Predictions of a model fitted to DFT for possibly hypothetical materials (not simulated directly)

Calculations on the (11-20) surface plane of trigonal Ag2MgNiO7Pt2 [#149] with ML-r²SCAN+U yield a specific surface energy of 1.5 J/m².